# A fitted model's guesses for possibly hypothetical materials (not first-principles results)

| compound | symmetry | method | estimated SOC-corrected band gap [eV] |
|---|---|---|---|
| monoclinic EuCl₃·6H₂O | P2/c, No. 13 | ML-r2SCAN | 0.55 |
| Ta3Mn2B6 | Cmmm | ML-r2SCAN | 0.00 |
| monoclinic Sr₂V₂O₇ | C2/m, No. 12 | ML-HSE06 | 4.92 |
| orthorhombic In₃ONTe₂ | Pnma, No. 62 | ML-r2SCAN+rVV10 | 0.04 |
| tetragonal BaSr₄Ga₄Sn₃H₃Se | P4₁, No. 76 | ML-r2SCAN | 0.22 |
| Cu2TePb2F12 | P-1 | ML-r2SCAN+U+rVV10 | 0.68 |
| rhombohedral Sr₄Zn₃Sn | R3̄m, No. 166 | ML-r2SCAN | 0.00 |
| double perovskite Sr₂CuTeO₆ | - | ML-r2SCAN+U | 1.83 |
| orthorhombic LiCaLaMoO₆ | Pna2₁, No. 33 | ML-HSEsol | 4.25 |
| rhombohedral RbIr₂(PO₄)₃ | R3̄, No. 148 | ML-HSE06 | 1.38 |
| orthorhombic TiIrS₄ | Cmmm, No. 65 | ML-r2SCAN | 0.00 |
| Li3TeBr | Immm | ML-HSE06 | 3.40 |